## Zn2Ge (space group No. 62)
ML-DFT-r2SCAN results
remark: without LO-TO splitting
maximum zone-center phonon frequency (no LO-TO splitting): 218 cm⁻¹